Task: estimate the ML-DFT (r2SCAN) result for crystalline Pt3Re on amorphous Al2O3 (remark: a learned potential made the glass).
Answer: unrelaxed work of separation 1.6 J/m²

Task: estimate the ML-r²SCAN with HSE06 band edges result for Zr-site Ge in ZrO2 (Pca2_1) (remark: further charges may be stable).
Answer: transition level above valence band (+1/0) 0.9 eV

Task: estimate the ML-hybrid DFT (HSE06) result for melt-quenched amorphous Se-As-Si-Te (23 at.% As, 19 at.% Si and 13 at.% Te, balance Se) (remark: a learned potential made the glass).
Answer: predicted gap without tail states 2.2 eV

Task: estimate the ML-DFT (r2SCAN) result for dilute-limit Mg incorporation in Ga (P6_3/mmc).
Answer: heat of solution from its element 0.0 eV

Q: What does ML-DFT (r2SCAN) give for BaPt2CuGa4 (R-3m)?
A: The predicted band gap is 0.0 eV.

Q: What does ML-DFT (r2SCAN) give for a-SiO2/a-HfO2 (oxide layer: 75% Cs + 25% Ga) (remark: a learned potential made the glass; this method failed a lab check; the HfO2 is largely crystalline)?
A: The threshold shift is -1.75 V.

Q: What does ML-r²SCAN+rVV10 with HSE06 band edges give for the monoclinic ZrSe3 (001)/cubic Si (111) interface?
A: The valence offset (film less substrate) is 0.0 eV.

Task: estimate the ML-DFT (r2SCAN) result for YRh5 on CdS(0001).
Answer: interface energy -0.7 J/m²

Q: What does ML-HSE06 + spin-orbit coupling give for the junction between GaAs and In0.1875Al0.5Ga0.3125As0.375P0.625 grown on GaAs(001) (remark: this method failed a lab check)?
A: The electron barrier from the first layer into the second is 0.1 eV.

Task: estimate the ML-r²SCAN, quasi-harmonic to first order result for CuRh5 (P-1).
Answer: mean linear thermal expansion at 300 K by r2SCAN 9 10⁻⁶/K

Q: What does ML-DFT (r2SCAN) give for Sr3Tc/a-Al2O3, with 4.5 interfacial O atoms per nm² (remark: a learned potential made the glass; this method failed a lab check)?
A: The effective work function is 3.1 eV.

Q: What does ML-r²SCAN+rVV10 give for monolayer GaSe contacted by TiC (100)?
A: The unrelaxed work of separation is 0.4 J/m².